Estimated by a model fitted to DFT

[estimated HSE06] polar orthorhombic HfO2, one Sr atom in place of a host Hf atom as a nearest neighbour of Li on the Hf sublattice: stabilization energy of the pair in Li_Hf(-3) + Sr_Hf(-2) → Li_Hf–Sr_Hf(-5) = -0.65 eV